Estimates only: a machine-learned model predicted what each named method would give, and no value below is a calculation or measurement. Some random noise has been added.

The work of separation that ML-predicted r2SCAN+rVV10 assigns to Rh(001) on lithium niobate-type LiNbO₃(112̄0) with P impurities at 1.3e15 cm⁻² between them (remark: this method failed a lab check: a work of adhesion's change between two substrates) is 0.2 J/m².
The table lists the ML-predicted r2SCAN relaxed adhesion energy (work per area to split the interface, minimized over which surface keeps the impurity) for a layer of Ni(111) on a substrate of zircon-type HfSiO₄(100) with 2.6e14 atoms/cm² of H sandwiched between them (remark: not checked against measurements) as 0.6 J/m².
For the In(101)-on-zircon-type HfSiO₄(101) interface carrying B impurities at 1.0e15 cm⁻² (remark: not checked against measurements), the work of separation (relaxed, with the impurity staying on whichever surface gives the lower energy) expected from ML-predicted r2SCAN is 0.8 J/m².
The ML-predicted r2SCAN+rVV10 result for the separation energy per unit area (after relaxation, impurity kept on the side that minimizes the energy) of Sc(0001) on spinel-type MgAl₂O₄(001) with 1.1e15 atoms/cm² of Mg between them (remark: this method failed a lab check: a work of adhesion's change between two substrates) is about 0.29 J/m².
Going by ML-predicted r2SCAN, the relaxed work of separation (impurity left on the energetically preferred surface) for the Ru(0001)/B-type pentoxide-type Nb₂O₅(111) interface after the addition of 7.9 atoms/nm² of Zr (remark: not checked against measurements) should be 3.1 J/m².
Entry for TiO₂(100) (rutile type) covered first with N at a dose of 4.9e14 cm^-2 and then with Ir(001) (remark: not checked against measurements): ML-predicted r2SCAN work of separation = 0.30 J/m².
Result for Mg(0001) in contact with rhombohedral oxyfluoride-type YOF(0001) across an interface containing a sheet density of 1.0e15 B atoms per cm² (remark: not checked against measurements), ML-predicted r2SCAN level, work of separation after relaxation: 0.9 J/m².
For Pd(001) on ZrO₂(101) (tetragonal zirconia type) with 13.2 atoms of B per square nanometre where the two meet (remark: this method failed a lab check: a work of adhesion's change between two substrates), ML-predicted r2SCAN+rVV10 gives the relaxed separation work as 1.5 J/m².
Result for the Co(0001)/rhombohedral oxyfluoride-type YOF(0001) interface after the addition of N impurities at 1.2e15 cm⁻² (remark: this method failed a lab check: a work of adhesion's change between two substrates), ML-predicted r2SCAN+rVV10 level, impurity-modified work of separation: 0.4 J/m².
Checked the ML-predicted r2SCAN work of separation after relaxation for the TiN(001)/TiSi₂(111) (C49 type) boundary decorated with P at 0.50 monolayer coverage (remark: not checked against measurements) and got 0.64 J/m².
ML-predicted r2SCAN | the CuZn(110)/fluorite-type CoSi₂(111) stack with F at a dose of 2.0e14 cm^-2 between the layers (remark: not checked against measurements) | separation energy per unit area (after relaxation, impurity kept on the side that minimizes the energy) | 1.3 J/m²
Method: ML-predicted r2SCAN+rVV10; property: relaxed work of separation (cost per unit area of detaching the film, with the impurity on the more favourable face); structure: the interface between TiAl(101) and fluorite-type CaF₂(111) containing Mn at an areal density of 11.8 nm^-2 (remark: this method failed a lab check: a work of adhesion's change between two substrates); value: about 0.73 J/m².
In the case of TiN(001)/rock salt-type HfC(001) with 9.3 atoms/nm² of Cl between film and substrate (remark: not checked against measurements), the work of separation after relaxation from ML-predicted r2SCAN is 0.5 J/m².
For reference, the ML-predicted r2SCAN relaxed separation work for Sb(0001) in contact with fluorite-type CoSi₂(111) across an interface containing 7.3 atoms of F per square nanometre (remark: not checked against measurements) is 0.4 J/m².
Turning to Au(111) on Pt-terminated delafossite-type PtCoO₂(0001) with 2.1e14 atoms/cm² of B where the two meet (remark: not checked against measurements), the ML-predicted r2SCAN relaxed work of separation (cost per unit area of detaching the film, with the impurity on the more favourable face) amounts to 2.71 J/m².
At the ML-predicted r2SCAN+rVV10 level, the separation energy per unit area (after relaxation, impurity kept on the side that minimizes the energy) for the Cu(111)/rock salt-type CaO(001) boundary decorated with S impurities at 2.5e14 cm⁻² (remark: this method failed a lab check: a work of adhesion's change between two substrates) is 0.6 J/m².
The ML-predicted r2SCAN separation energy per unit area (after relaxation, impurity kept on the side that minimizes the energy) for the W(110)/rock salt-type CaO(110) stack with B at an areal density of 12.4 nm^-2 between the layers (remark: not checked against measurements) is about 2.6 J/m².
